Surrogate-model predictions

## Y2O3 [Ia-3], F migration by the interstitial mechanism, bixbyite, charge +1
estimated r2SCAN results
migration barrier: 1.96 eV

## β-Si3N4 [P63/m], interstitial Be next to interstitial K
estimated HSE06 results
Eb for Be_{i}⁺² + K_{i}⁺¹ -> (Be_{i}–K_{i})⁺³ (> 0 is attractive): -0.96 eV

## CuAu-I ordered InGaAs2, silicon–antimony defect pair (Si_{Ga}–Sb_{Ga}), an ordered alloy
surrogate HSE06 results
remark: shallow levels aren't counted
(+3/+1) transition level above the valence band: 0.57 eV

## 4H-carborundum, fluorine–tin defect pair (F_{i}–Sn_{C})
estimated HSE06 results
Eb for Sn_{C}⁺¹ + F_{i}⁺¹ -> (Sn_{C}–F_{i})⁺² (> 0 is attractive): 0.86 eV